Note: every value here is a machine-learned estimate of the named method's result; none was calculated or measured. Some random noise has been added.

The predicted relaxed work of adhesion for a film of Sn(100) on anti-anatase-type Mo2N(100) with P at 11.9 atoms per nm² at the interface (remark: this method has passed no lab check, and failed one on pairs that react), using ML-estimated r2SCAN+rVV10, is 0.7 J/m².
If ML-estimated r2SCAN is used for substitutional As on the Si site at the interface between alpha-FeSi2 and Si(001) (remark: an idealized interface), the resulting bulk-to-interface segregation energy is -0.8 eV.
In ML-estimated r2SCAN+rVV10, the relaxed separation work (lower of the values for leaving the impurity on the film or on the substrate) associated with the Cd(0001)/B-ended aluminium diboride-type AlB2(0001) junction incorporating S at 1/4 monolayer coverage (remark: this method has passed no lab check, and failed one on pairs that react) is 1.0 J/m2.
For silicon containing the Ni interstitial attached to a monovacancy with two C substituted in its first shell, ML-estimated HSE06 gives the interstitial binding energy (relative to the existing neutral cluster and a distant neutral interstitial, positive if bound) as 2.88 eV.
System: a single B atom replacing Si where amorphous Hf0.7Al0.3O1.59N0.18 meets SiGe(001) (remark: an idealized interface; a learned potential made the glass); functional: ML-estimated r2SCAN; segregation energy (dopant energy at the best interface site minus that inside the semiconductor): -0.3 eV.
For a system consisting of Mg occupying one Si site at the buried interface of IrO2 (rutile type)-covered Si(110) (remark: an idealized interface), the ML-estimated r2SCAN solute segregation energy (energy with the dopant at its preferred interface site less that with it in the semiconductor) is -5.9 eV.
We report the ML-estimated HSE06 binding energy (neutral pair relative to its separate neutral parts, positive if bound) for Bi substituting for C as a nearest neighbour of Bi occupying one C site in 3C-SiC as about 0.0 eV.
The predicted binding energy (energy released when two neutral defects form a neutral pair) for Ta substituting for Ge in the first coordination shell of Mn at an interstitial site in SiGe, using ML-estimated HSE06, is about 1.0 eV.
For reference, the ML-estimated HSE06 attachment energy (one extra neutral interstitial joining a neutral cluster, positive if bound) for the Li_i defect bound to the Bi2V cluster in silicon is 1.2 eV.
The ML-estimated r2SCAN number for the interfacial segregation energy of the Ga-on-Ge substitution at the interface that Ge(001) forms with Ru (hcp) (remark: an idealized interface) is about -0.9 eV.
